Estimates, from a fitted model

# ML-estimated thermal conductivity k [W m⁻¹ K⁻¹]; ML-estimated Youngs modulus [gigapascals]; ML-estimated highest phonon frequency [cm-1]
Ni1 P1 Zr1 | 11.4 240 390
Ca4SmB3Se10 | 0.94 48 790
CdNi3C0.9N0.1 | 18.2 170 700
Mn0.6Cd0.4Te (F-43m, no. 216) | 1.82 35 180
Ag3NbO3.95Se0.05 | 0.87 45 760
MnVSe3 | 1.92 64 290
Sr0.6Yb0.1Er0.015F2.4 | 1.54 52 570
Si2 Tb2 Te7 | 0.87 40 420